These calculated values have been blurred a little, so none is exact.

Here the Φ_Bn for the YRh5/Ge(111) interface (remark: this method failed its lab check) is given by approximate r2SCAN with HSE06 band edges as about 0.61 eV.
The approximate r2SCAN with HSE06 band edges number for the Φ_Bn of the Au2Pb/ZnO(000-1) interface (remark: this method failed its lab check) is about 1.32 eV.
The Φ_Bn for the GdSi/ZnTe(001) interface (remark: this method failed a lab check: a barrier's change between two contacts on one III–V crystal; this method failed a lab check: a barrier's change between two nitrides or other such compounds on Si or Ge; 4f levels left out), according to approximate r2SCAN with HSE06 band edges, is about 1.5 eV.
For YNi3 on 4H-SiC(0001) (remark: this method failed its lab check), the Φ_Bn expected from approximate r2SCAN with HSE06 band edges is about 1.6 eV.
Approximate r2SCAN+rVV10 with HSE06 band edges predicts the Φ_Bn for YSb(100) on a BaAgP(10-10) substrate (remark: this method failed a lab check: a barrier's change between two metals on one substrate) to be about 1.03 eV.
